{"formula": "orthorhombic Cu5 Ho2 Zr1", "sg": "Amm2, #38", "xc": "ML-DFT-r2SCAN", "rms band velocity at the Fermi level [×10⁵ m/s]": 3.27}
{"formula": "monoclinic ordered ScTcIn₁.₅Ga₀.₅", "sg": "Cm, #8", "xc": "ML-DFT-r2SCAN", "rms band velocity at the Fermi level [×10⁵ m/s]": 3.60}